# Values estimated by a neural network for possibly hypothetical materials

orthorhombic Na4BiIn3S8 [#70] was studied in ML-GW (G0W0@r2SCAN), where its estimated band gap equals 2.60 eV.

triclinic VSiSn6As3O15 [#2] was studied in ML-DD-RSH-CAM with spin-orbit coupling, where its estimated band gap equals 3.56 eV.

tetragonal TbBi2O4Br [#123] was studied in ML-HSE06 hybrid DFT (remark: 4f levels left out), where its estimated band gap equals 2.30 eV.

Within ML-DD-RSH-CAM with spin-orbit coupling, orthorhombic HgAlSbS [#31] is found to have an estimated band gap of 0.88 eV.